Estimates for ideal, clean interfaces

Calculations on an orthorhombic NiSi (001)/orthorhombic MgSiN2 (010) stack with ML-predicted r2SCAN+rVV10 (remark: this method failed a lab check: work of separation) yield a work of separation of 2.5 J/m².
Calculations on an α-MoB (001)/β-Mo2N (101) stack with ML-predicted r2SCAN+rVV10 yield a work of separation of 5 J/m².
With ML-predicted r2SCAN+rVV10, we obtain for I41md NbAs(001) on P-3m1 CaMg2Bi2(0001) (remark: this method failed a lab check: work of separation) a work of separation of 2.1 J/m².
With ML-predicted r2SCAN+rVV10, we obtain for Pm-3m LaPd3(111) on P63/mmc Ti3Al(20-21) a work of separation of 3.2 J/m².
With ML-predicted r2SCAN+rVV10, we obtain for a hexagonal Co (10-10)/cubic CaSe (100) stack (remark: this method failed a lab check: work of separation) a work of separation of 1.6 J/m².
With ML-predicted r2SCAN+rVV10, we obtain for an orthorhombic Ir3Si4 (100)/D022 NbGa3 (001) stack a work of separation of 3 J/m².
With ML-predicted r2SCAN+rVV10, we obtain for Fm-3m ZrO2(111) on P63mc ZnO(0001)A a work of separation of 2 J/m².
With ML-predicted r2SCAN+rVV10, we obtain for a wurtzite CuI (0001)B/orthorhombic PbBr2 (001) stack a work of separation of 0.2 J/m².
With ML-predicted r2SCAN+rVV10, we obtain for P63/mmc Ho(0001) on Imma MgB7(001) (remark: this method failed a lab check: work of separation) a work of separation of 3.7 J/m².
With ML-predicted r2SCAN+rVV10, we obtain for Pm-3m NiAl(110) on I41md NbAs(001) a work of separation of 3.9 J/m².
Calculations on a monoclinic Pd5B2 (100)/orthorhombic NiSi (001) stack with ML-predicted r2SCAN+rVV10 yield a work of separation of 3.7 J/m².
Calculations on P63/mmc TiSe(10-10) on Fm-3m ScS(100) with ML-predicted r2SCAN+rVV10 yield a work of separation of 0.4 J/m².
With ML-predicted r2SCAN+rVV10, we obtain for a rhombohedral NaRhO2 (10-14)/cubic ScN (100) stack a work of separation of 3 J/m².
With ML-predicted r2SCAN+rVV10, we obtain for a tetragonal RbAlF4 (100)/trigonal MgAl2C2 (10-11) stack a work of separation of 0.7 J/m².
With ML-predicted r2SCAN+rVV10, we obtain for an orthorhombic Sr3As4 (010)/orthorhombic KNbO3 (010) stack a work of separation of 1 J/m².
With ML-predicted r2SCAN+rVV10, we obtain for a tetragonal Pd4S (001)/cubic RuAl (111) stack a work of separation of 4.7 J/m².
With ML-predicted r2SCAN+rVV10, we obtain for an orthorhombic YCuS2 (001)/trigonal BaMg2As2 (0001) stack a work of separation of 0.7 J/m².
Calculations on a cubic LaNi2 (110)/hexagonal LaCu2 (10-11) stack with ML-predicted r2SCAN+rVV10 yield a work of separation of 2.3 J/m².
With ML-predicted r2SCAN+rVV10, we obtain for Ce (111) deposited on YF3 (111) (β-YF3 structure) (remark: this method failed a lab check: a work of adhesion's change between two substrates) a work of separation of 1.1 J/m².
With ML-predicted r2SCAN+rVV10, we obtain for a fcc Au (100)/orthorhombic Ir3Si4 (100) stack a work of separation of 2.7 J/m².
With ML-predicted r2SCAN+rVV10, we obtain for a L12 NbRh3 (100)/B2 ErMg (111) stack a work of separation of 4 J/m².
With ML-predicted r2SCAN+rVV10, we obtain for an orthorhombic CoB (110)/cubic NaCl (100) stack (remark: this method failed a lab check: work of separation) a work of separation of 0.8 J/m².
Calculations on a cubic Ir (100)/cubic LaAlO3 (100) stack with ML-predicted r2SCAN+rVV10 (remark: this method failed a lab check: work of separation) yield a work of separation of 2.2 J/m².
Calculations on a hexagonal Zr5Ge3 (0001)/orthorhombic ZrTe5 (010) stack with ML-predicted r2SCAN+rVV10 yield a work of separation of 2 J/m².
With ML-predicted r2SCAN+rVV10, we obtain for Cmcm TiSi2(021) on Cmcm LaRh(111) a work of separation of 2.8 J/m².
With ML-predicted r2SCAN+rVV10, we obtain for a CsCl-type ThTe (110)/trigonal CaI2 (0001) stack (remark: this method failed a lab check: work of separation) a work of separation of 0.4 J/m².